Estimated by a model fitted to DFT

Q: What does ML-r2SCAN+rVV10 give for tetragonal NbPd3(001)/trigonal Ho2O2Se(01-11) (remark: this method failed a lab check: work of separation)?
A: The work of separation W_sep is 2.1 J m⁻².

Q: What does ML-r2SCAN+rVV10 give for cubic CuCl(110)/orthorhombic Ta3N5(001)?
A: The work of separation W_sep is 1.3 J m⁻².

Q: What does ML-r2SCAN+rVV10 give for a Cd(0001) coating on α-cristobalite-structured SiO2(001) (remark: this method failed a lab check: a work of adhesion's change between two substrates)?
A: The work of separation W_sep is 0.9 J m⁻².

Task: estimate the ML-r2SCAN+rVV10 result for orthorhombic HfTe5(010)/tetragonal HfSiS(001).
Answer: work of separation W_sep 0.3 J m⁻²

Q: What does ML-r2SCAN+rVV10 give for tetragonal ZrSiS(001)/monoclinic MgV2O6(001) (remark: this method failed a lab check: work of separation)?
A: The work of separation W_sep is 0.4 J m⁻².

Task: estimate the ML-r2SCAN+rVV10 result for Pm-3m YbHg(100) on P63/mmc MoTe2(0001) (remark: this method failed a lab check: work of separation).
Answer: work of separation W_sep 1.2 J m⁻²

Q: What does ML-r2SCAN+rVV10 give for Pm-3n Nb3Pt(110) on Pm-3n Mo3Ge(110)?
A: The work of separation W_sep is 6.3 J m⁻².

Task: estimate the ML-r2SCAN+rVV10 result for α-Pa(101)/rhombohedral ZnTiO3(10-14) (remark: this method failed a lab check: work of separation).
Answer: work of separation W_sep 3.3 J m⁻²

Task: estimate the ML-r2SCAN+rVV10 result for tetragonal NbPd3(112)/hexagonal Ta2GaC(0001).
Answer: work of separation W_sep 4.8 J m⁻²

Task: estimate the ML-r2SCAN+rVV10 result for cubic Y2Ti2O7(110)/orthorhombic Y3TaO7(100).
Answer: work of separation W_sep 2.5 J m⁻²

Task: estimate the ML-r2SCAN+rVV10 result for cubic Fe(111)/orthorhombic FeSe2(010) (remark: this method failed a lab check: work of separation).
Answer: work of separation W_sep 2.3 J m⁻²

Q: What does ML-r2SCAN+rVV10 give for P-3m1 HfS2(0001) on Immm Rb2PtS2(011)?
A: The work of separation W_sep is 0.5 J m⁻².